TaLi5O5 (C2/m, #12), tantalum-site zirconium (Zr_Ta), defect formation energy minimized over growth conditions by ML-r2SCAN with HSE06 band edges (remark: further charges may be stable) -> defect formation energy at mid-gap -0.4 eV
glassy La0.49Si0.35Sr0.16O1.026N0.379 by ML-hybrid DFT (HSE06) (remark: a learned potential made the glass) -> estimated bandgap energy with band tails included 3.8 eV